Compound  Space group  Case  Method  Defect formation energy [eV]
CuMg<sub>4</sub>O<sub>5</sub>  I4/mmm  V<sub>O</sub><sup>0</sup>, O-rich limit  ML-r2SCAN  3.97
NaTlI<sub>4</sub>  I4mm  V<sub>Tl</sub><sup>0</sup>, Tl-rich limit  ML-r2SCAN+rVV10  2.07
Sb<sub>3</sub>AsS<sub>6</sub>  Cmc2<sub>1</sub>  V<sub>S</sub><sup>0</sup>, S-rich limit  ML-r2SCAN+rVV10  0.95
Bi<sub>2</sub>In<sub>4</sub>O<sub>9</sub>  Pbam  V<sub>Bi</sub><sup>0</sup>, Bi-rich limit  ML-r2SCAN  6.52
Sr3Sc2O6  I4/mmm  neutral O vacancy, O-rich  ML-r2SCAN+rVV10  6.30
AgCuIn<sub>2</sub>Te<sub>2</sub>Se<sub>2</sub>  C2  V<sub>Te</sub><sup>0</sup>, Te-rich limit  ML-r2SCAN+rVV10  1.94
Ba5ScTi4Se15  Cm  neutral Sc vacancy, Sc-rich  ML-r2SCAN  6.36
Cu<sub>2</sub>HgSbSe<sub>4</sub>  Pmn2<sub>1</sub>  V<sub>Se</sub><sup>0</sup>, Se-rich limit  ML-r2SCAN+rVV10  0.99
Cs<sub>3</sub>Bi<sub>7</sub>S<sub>12</sub>  Cm  V<sub>S</sub><sup>0</sup>, S-rich limit  ML-r2SCAN+rVV10  1.68
BaWAs  P-62m  V<sub>Ba</sub><sup>0</sup>, Ba-rich limit  ML-r2SCAN  1.92
Zr<sub>24</sub>O<sub>7</sub>N<sub>20</sub>  P-31m  V<sub>Zr</sub><sup>0</sup>, Zr-rich limit  ML-r2SCAN  2.03
Nb<sub>3</sub>GaAgSb<sub>2</sub>Te<sub>7</sub>  Cm  V<sub>Ga</sub><sup>0</sup>, Ga-rich limit  ML-r2SCAN+rVV10  0.68
Na4Cr2Si3O10  P2/c  neutral O vacancy, O-rich  ML-r2SCAN+U  5.70
Cu7C3  Pnma  neutral C vacancy, C-rich  ML-r2SCAN  0.51
CaSn<sub>2</sub>H<sub>10</sub>F<sub>4</sub>  P2<sub>1</sub>  V<sub>H</sub><sup>0</sup>, H-rich limit  ML-r2SCAN+rVV10  0.61
AlGaAs<sub>2</sub>  I-42d  V<sub>Al</sub><sup>0</sup>, Al-rich limit  ML-r2SCAN+rVV10  4.42
Ge<sub>3</sub>WN<sub>4</sub>  P-1  V<sub>N</sub><sup>0</sup>, N-rich limit  ML-r2SCAN  2.03
Ca<sub>3</sub>Sb<sub>2</sub>P<sub>2</sub>PdW  Pnnm  V<sub>Sb</sub><sup>0</sup>, Sb-rich limit  ML-r2SCAN  2.27
Sc<sub>3</sub>TaO<sub>4</sub>  Pm-3m  V<sub>O</sub><sup>0</sup>, O-rich limit  ML-r2SCAN  5.63
Cd3Ga2Se6  R3  neutral Se vacancy, Se-rich  ML-r2SCAN+rVV10  2.23
Ba<sub>3</sub>ScZn<sub>4</sub>  P4/mmm  V<sub>Ba</sub><sup>0</sup>, Ba-rich limit  ML-r2SCAN  1.37
Sr<sub>4</sub>O<sub>3</sub>  R-3m  V<sub>O</sub><sup>0</sup>, O-rich limit  ML-r2SCAN+rVV10  6.84
CuHg<sub>2</sub>AlSe<sub>4</sub>  Cm  V<sub>Se</sub><sup>0</sup>, Se-rich limit  ML-r2SCAN+rVV10  1.39
HfCo<sub>2</sub>Ge<sub>2</sub>  I4/mmm  V<sub>Hf</sub><sup>0</sup>, Hf-rich limit  ML-r2SCAN  2.66